Estimates for ideal, clean interfaces

formula; functional; remark; work of separation W_sep [J/m²]
P-3m1 Mg3Sb2(01-11) covered by P6/mmm ZrB2(10-11); ML-predicted r2SCAN+rVV10; this method failed a lab check: work of separation; 1.3
I4/mmm In(001) covered by Fd-3m NdMg2(111); ML-predicted r2SCAN+rVV10; -; 1.89
Pm-3m LaPd3(110) covered by C2/c Cu6Sn5(100); ML-predicted r2SCAN+rVV10; -; 2.81
P4_2/mnm IrO2(100) covered by Pm-3n V3Si(110); ML-predicted r2SCAN+rVV10; -; 7.23
I4_1md NbAs(001) covered by Fd-3m ScNi2(100); ML-predicted r2SCAN+rVV10; -; 4.48
Fm-3m Ag(100) covered by Cmce CoGe2(110); ML-predicted r2SCAN+rVV10; -; 2.13
R-3m PdCoO2(01-12) covered by P-62m TaN(11-20); ML-predicted r2SCAN+rVV10; -; 2.39
Pca2_1 PtGeSe(010) covered by P6_3/mmc SrAgP(10-10); ML-predicted r2SCAN+rVV10; -; 0.9
CuAu(101)–baddeleyite-type HfO2(−111) interface; ML-predicted r2SCAN+rVV10; this method failed a lab check: a work of adhesion's change between two substrates; 0.86
P6/mmm ZrB2(0001) covered by I4/mcm Ni2B(110); ML-predicted r2SCAN+rVV10; -; 5.27
Sr(111)–Zr-terminated SrZrO3(010) interface; ML-predicted r2SCAN+rVV10; this method failed a lab check: a work of adhesion's change between two substrates; 1.16
Fm-3m PbSe(100) covered by P6_3/mmc PdTe(10-10); ML-predicted r2SCAN+rVV10; this method failed a lab check: work of separation; 0.42
C2/c Li3TaO4(001) covered by P4/nmm PbClF(001); ML-predicted r2SCAN+rVV10; -; 0.58
P-6m2 MoP(10-11) covered by Cmmm BiTi8O7(010); ML-predicted r2SCAN+rVV10; -; 2.73
Pm-3m ZrRh3(100) covered by P4_2/mnm MoO2(001); ML-predicted r2SCAN+rVV10; -; 2.8
P6_3/mmc Mo2GaC(10-12) covered by P-6m2 NbN(10-10); ML-predicted r2SCAN+rVV10; -; 2.67